Surrogate-model predictions

{"compound": "diamond cubic Si", "space_group": "Fd-3m", "system": "B on Si's site next to Pd on Si's site", "method": "ML-predicted HSE06", "remark": "shallow levels aren't counted", "(0/-1) acceptor level above the valence band [eV]": 0.7}
{"compound": "monoclinic ZrO2", "space_group": "P2_1/c", "system": "In-on-Zr substitution next to a Ge-on-Zr substitution", "method": "surrogate HSE06", "remark": "shallow levels aren't counted", "(-1/-3) transition level below the conduction band [eV]": 1.32}
{"compound": "θ-Al2O3", "space_group": "C2/m", "system": "Hf on Al's site next to Re on Al's site", "method": "ML-HSE06", "remark": "shallow levels aren't counted", "(+1/0) donor level below the conduction band [eV]": 1.83}
{"compound": "hexagonal La2O3", "space_group": "P-3m1", "system": "Re on La's site next to interstitial Cr", "method": "ML-predicted HSE06", "association energy (positive = bound) for Re_{La}′′ + Cr_{i}× → (Re_{La}-Cr_{i})′′ [eV]": 1.76}
{"compound": "InGaZnO4", "space_group": "P2/m", "system": "Sc on In's site next to Y on In's site, an ordered alloy", "method": "ML-estimated HSE06", "association energy (positive = bound) for Sc_{In}× + Y_{In}× → (Sc_{In}-Y_{In})× [eV]": 0.1}
{"compound": "4H-SiC", "space_group": "P6_3mc", "system": "C self-interstitial next to a Sn-on-Si substitution", "method": "ML-HSE06", "association energy (positive = bound) for Sn_{Si}× + C_{i}• → (Sn_{Si}-C_{i})• [eV]": 0}
{"compound": "bixbyite In2O3", "system": "Te-on-O substitution next to a Mg-on-In substitution", "method": "ML-estimated HSE06", "association energy (positive = bound) for Fermi level in the middle of the gap [eV]": 1.79}
{"compound": "α-quartz SiO2", "space_group": "P3221", "system": "Ca on Si's site next to interstitial O", "method": "surrogate HSE06", "association energy (positive = bound) for Ca_{Si}× + O_{i}× → (Ca_{Si}-O_{i})× [eV]": 2.58}
{"compound": "2H-WSe2", "space_group": "P63/mmc", "system": "As on Se's site next to interstitial Fe", "method": "surrogate HSE06", "association energy (positive = bound) for Fermi level in the middle of the gap [eV]": 0.84}
{"compound": "HfO2", "space_group": "Pca21", "system": "Ca on Hf's site next to W on Hf's site", "method": "ML-estimated HSE06", "association energy (positive = bound) for Ca_{Hf}′′ + W_{Hf}′′′′ → (Ca_{Hf}-W_{Hf})′′′′′′ [eV]": -0.98}
{"compound": "α-quartz GeO2", "space_group": "P3_121", "system": "W_{i} migration, charge state +1", "method": "ML-predicted r2SCAN", "migration barrier [eV]": 1.28}
{"compound": "Ge", "system": "Li at an interstitial site next to an As substitutional", "method": "surrogate HSE06", "association energy (positive = bound) for Fermi level at the valence band maximum [eV]": -0.33}
{"compound": "ordered Hf0.5Zr0.5O2", "space_group": "Pc", "system": "N at an interstitial site next to F at an interstitial site, atomically ordered alloy", "method": "surrogate HSE06", "remark": "shallow levels aren't counted", "(0/-2) transition level above the valence band [eV]": 2.77}
{"compound": "GaAs", "space_group": "F-43m", "system": "C migration by the interstitial mechanism, zinc-blende, charge +2", "method": "surrogate r2SCAN", "migration barrier [eV]": 0.98}
{"compound": "monoclinic Ga2O3", "system": "Ge-on-Ga substitution next to a Br-on-O substitution", "method": "ML-HSE06", "remark": "shallow levels aren't counted", "(+2/0) transition level above the valence band [eV]": 4.06}
{"compound": "β-Si3N4", "system": "N self-interstitial next to an As-on-N substitution", "method": "estimated HSE06", "association energy (positive = bound) for neutral defects [eV]": 1.09}
{"compound": "h-BN", "system": "Si-on-B substitution next to a C-on-N substitution", "method": "ML-predicted HSE06", "association energy (positive = bound) for C_{N}′ + Si_{B}× → (C_{N}-Si_{B})′ [eV]": 0.46}
{"compound": "tetragonal TiSrO3", "system": "H at an interstitial site next to C at an interstitial site", "method": "estimated HSE06", "remark": "shallow levels aren't counted", "(+1/0) donor level above the valence band [eV]": 3.06}
{"compound": "α-CaF2", "system": "Sr-on-Ca substitution next to an Al-on-Ca substitution", "method": "ML-predicted HSE06", "association energy (positive = bound) for Al_{Ca}• + Sr_{Ca}• → (Al_{Ca}-Sr_{Ca})•• [eV]": 0.15}
{"compound": "AlN", "system": "Hf_{i} migration, charge state +2", "method": "ML-predicted r2SCAN", "migration barrier [eV]": 1.95}
{"compound": "rhombohedral perovskite AlLaO3", "system": "Cl at an interstitial site next to a C-on-O substitution", "method": "ML-predicted HSE06", "association energy (positive = bound) for C_{O}•••••• + Cl_{i}× → (C_{O}-Cl_{i})•••••• [eV]": 1.01}
{"compound": "GaN", "system": "Hf-on-Ga substitution next to a Cl-on-N substitution", "method": "surrogate HSE06", "association energy (positive = bound) for Fermi level at the valence band maximum [eV]": -1.14}
{"compound": "MgO", "system": "P-on-O substitution next to a Cd-on-Mg substitution", "method": "estimated HSE06", "association energy (positive = bound) for Cd_{Mg}× + P_{O}••• → (Cd_{Mg}-P_{O})••• [eV]": 0.75}
{"compound": "ZnO", "system": "Y-on-Zn substitution next to a Mn-on-Zn substitution", "method": "ML-predicted HSE06", "association energy (positive = bound) for Mn_{Zn}• + Y_{Zn}• → (Mn_{Zn}-Y_{Zn})•• [eV]": -0.28}
{"compound": "ZnSe", "system": "Mg-on-Zn substitution next to a Ge-on-Zn substitution", "method": "ML-predicted HSE06", "remark": "shallow levels aren't counted", "(+2/0) transition level above the valence band [eV]": 1.41}
{"compound": "Ru", "system": "vacancy-mediated Te diffusion on the Ru sublattice", "method": "ML-estimated r2SCAN", "migration barrier [eV]": 2.41}
{"compound": "orthorhombic Si2N2O", "space_group": "Cmc2_1", "system": "vacancy-mediated S diffusion on the N sublattice, charge state -2", "method": "ML-predicted r2SCAN", "migration barrier [eV]": 4.58}
{"compound": "C", "space_group": "Fd-3m", "system": "Cl migration by the vacancy mechanism, diamond-cubic, on C's site, paired with a vacancy of C, charge -1", "method": "ML-HSE06", "migration barrier [eV]": 6.92}
{"compound": "TiO2", "space_group": "I41/amd", "system": "Ni migration by the interstitial mechanism, anatase, charge +1", "method": "surrogate r2SCAN", "migration barrier [eV]": 0.63}
{"compound": "AlAs", "system": "Al vacancy next to the Al vacancy", "method": "ML-estimated HSE06", "association energy (positive = bound) for V_{Al}× + V_{Al}× → (V_{Al}-V_{Al})× [eV]": 0.94}